Rough figures, taken from calculations and perturbed at random

{"formula": "polar orthorhombic HfO2", "case": "complex of substitutional F on the O sublattice and N in place of one O atom", "xc": "approximate HSE06", "thermodynamic charge transition level (0/-2) from the valence band [eV]": 5.7}